According to ML-r²SCAN, Hf2Ti4Ge3C3 in Pm has a mean interband ε2 from 800 to 2500 nm of 26.8. At the ML-r²SCAN level, tetragonal BaAlZn2Ga in #123 shows a mean interband ε2 from 800 to 2500 nm of 25.5. According to ML-r²SCAN, monoclinic SrOs3RhB4 in #8 has a mean interband ε2 from 800 to 2500 nm of 20.6. At the ML-r²SCAN level, orthorhombic MgRh2Pt5 in #71 shows a mean interband ε2 from 800 to 2500 nm of 74.3. According to ML-r²SCAN, orthorhombic Mo2CrB2 in #65 has a mean interband ε2 from 800 to 2500 nm of 46.3. At the ML-r²SCAN level, cubic Mg2Fe14AgIrPt12 in #216 shows a mean interband ε2 from 800 to 2500 nm of 35.6. At the ML-r²SCAN level, Fe10Co3Pt10 in R-3m shows a mean interband ε2 from 800 to 2500 nm of 35.2. At the ML-r²SCAN level, Te4Mn in I4/m shows a mean interband ε2 from 800 to 2500 nm of 40.4.